Learned estimates of DFT results for real and hypothetical materials:

ML-r2SCAN with hybrid band edges gives the Tb0.8Ga0.2O1.5/1L MoTe2 insulator-semiconductor interface (remark: a learned potential made the glass; this method failed a lab check; 4f levels left out) a conduction-band edge of the insulator above that of the semiconductor of 2.4 eV. ML-r2SCAN meta-GGA gives chi-phase Sc5Re24 (110) a γ_surf of 2.8 J/m2. ML-r2SCAN+rVV10 gives Sn and S on each other's sites in LaCu4Sn7S17 (Ama2) (charge: 0) an energy cost of swapping two nearby atoms of 2.4 eV. ML-r2SCAN meta-GGA gives PtPb on amorphous ZrO2 (remark: a learned potential made the glass) an unrelaxed W_sep of 0.3 J/m2. ML-r2SCAN meta-GGA predicts that the (010) surface of UReC2 (Pnma) has a work function Φ of 3.7 eV. ML-r2SCAN+rVV10 gives Na12In6Fe6Sb2S27 (#1) a shear modulus of 13 GPa. ML-r2SCAN with HSE06 band edges predicts that the interface between Er and InGaAs2(110) (remark: this method failed a lab check; 4f levels left out) has an n-type barrier height of -0.2 eV. ML-HSE06 hybrid DFT gives Cs2BeAlTiO4(AsO4) (#4) a predicted electronic band gap of 5.9 eV. ML-r2SCAN meta-GGA predicts that Fe2SbTe3 (100) (#4) has a work function Φ of 4.7 eV. ML-r2SCAN meta-GGA predicts that Nb2PdCu2 (110) (#129) has an energy of hydrogen adsorption with the regularized-restored SCAN (r²SCAN) functional of -1.0 eV. ML-r2SCAN meta-GGA gives Cs6Ga3FeCo6O16 (#36) a predicted electronic band gap of 0.9 eV. ML-r2SCAN meta-GGA predicts that the (10-10) surface of V4SiSn3As4 (P31c) has a γ_surf of 1.0 J/m2.